# Machine-learning estimates for real and hypothetical materials (not first-principles results)

orthorhombic BiAs2Pt6Se2S (001) [Immm, No. 71]; an ML model of the study of adsorption in HSE06 (starting from r2SCAN+rVV10's structures); adsorption energy of O by HSE06 1.78 eV
RbBS3 [P21/c], N on S's site; ML-r2SCAN with HSE06 band edges (remark: further charges may be stable); transition level above valence band (0/-1) 1.32 eV
GaAsSb (Sb fraction 0.9375)/In0.75Al0.0625Ga0.1875As grown on In0.5Al0.5As(001); ML-HSE06 + SOC (remark: this method failed a lab check); hole barrier from the first layer into the second 0.77 eV
Fm-3m TiC(100) on F-43m InSb(100); ML-r2SCAN+rVV10 (remark: this method failed a lab check); work of separation 0.96 J/m²
β-AlGaO3/β-Al0.5In0.25Ga1.25O3 grown on β-Al0.75Ga1.25O3(−201); an ML model of a dielectric-dependent hybrid + SOC (remark: this method failed a lab check); electron barrier from the first layer into the second -0.63 eV
non-crystalline ZrBaOxNy (Zr:Ba = 94:6, O:N = 32:68); ML-r2SCAN+rVV10 (remark: a learned potential made the glass); Young's modulus 138 GPa
potassium metaantimonate/potassium niobate grown on AgTa0.75Nb0.25O3(001); an ML model of a dielectric-dependent hybrid + SOC (remark: this method failed a lab check); hole barrier from the first layer into the second -0.33 eV
LaScO3/LaGa0.25Sc0.75O3 on La0.5Bi0.5ScO3(001); an ML model of a dielectric-dependent hybrid + SOC (remark: this method failed a lab check); hole barrier from the first layer into the second -0.03 eV
trigonal Rh20Ru3Ti3La2 [P-31m, No. 162]; ML-r²SCAN; formation energy -0.40 eV per atom
monoclinic zinc metavanadate (10-1)/monoclinic gallium oxide (100) stack; ML-r2SCAN+rVV10 with HSE06 band edges; valence offset (film less substrate) -0.15 eV
non-crystalline SiBAlZrOxNy (Si:B:Al:Zr = 59:23:13:5, O:N = 84:16); ML-r2SCAN+rVV10 (remark: a learned potential made the glass); formation energy -2.58 eV/atom
Sc4GaTe [Pnma]; ML-r²SCAN; phonon-limited resistivity at 300 K 130 μΩ cm